Compound & Symmetry & Theory & Electron density-of-states effective mass [m_e] \\
\hline
tetragonal Mo4Co5Bi5 & I-4, no. 82 & ML-r²SCAN & 2.3 \\